All results below come from a machine-learned surrogate that estimates what the named method would give; none is a calculation or measurement. Some random noise has been added.

Result for an interstitial F atom located at the Si(001)/ScP boundary (remark: an idealized interface), ML-estimated r2SCAN level, dopant segregation energy (positive if the dopant prefers the semiconductor interior to every interface site): about -2.9 eV.
System: a single In atom replacing Si at the plane of contact between Re and SiGe(110) (remark: an idealized interface); functional: ML-estimated r2SCAN; interface segregation energy (referenced to the dopant inside the semiconductor, negative if the best interface site attracts it): -1.49 eV.
The best-site segregation energy (interface minus semiconductor interior) that ML-estimated r2SCAN assigns to a single Se atom replacing Si located at the Si(001)/NbCrN (relaxed from COD 1528599) boundary (remark: an idealized interface) is about -2.2 eV.
The segregation energy that ML-estimated r2SCAN assigns to Mo at an interstitial site at the interface of Si(110) with an overlayer of PdSi (remark: an idealized interface) is -2.03 eV.
Estimated segregation energy (dopant energy at the best interface site minus that inside the semiconductor) for the Sc interstitial located at the Si(001)/Tl boundary (remark: an idealized interface) (ML-estimated r2SCAN): about -1.5 eV.
Question: For SrGe (relaxed from COD 2311053) on Si(110) with substitutional Bi at the interface (remark: an idealized interface), what is the segregation energy (energy change on moving the dopant from inside the semiconductor to its most stable interface site) in ML-estimated r2SCAN? Answer: -2.00 eV.
In the case of an interface between PtGa2 (fluorite type) and Ge(111) containing C at a site normally held by Ge (remark: an idealized interface), the best-site segregation energy from ML-estimated r2SCAN is about 0.5 eV.
Based on ML-estimated r2SCAN, the dopant segregation energy (positive if the dopant prefers the semiconductor interior to every interface site) for a single Li interstitial at the buried interface of Mo2C-covered SiGe(001) (remark: an idealized interface) is estimated at -1.6 eV.
For the Pt2Ga3 (relaxed from COD 7221119)/Si(111) interface with substitutional Mg on the Si site (remark: an idealized interface), the ML-estimated r2SCAN interface segregation energy (referenced to the dopant inside the semiconductor, negative if the best interface site attracts it) is about -3.3 eV.
ML-estimated r2SCAN segregation energy per atom (most stable interface position minus a position inside the semiconductor) for substitutional N on the Si site at the interface of SiGe(110) with an overlayer of Y2Au (remark: an idealized interface): -4.5 eV.
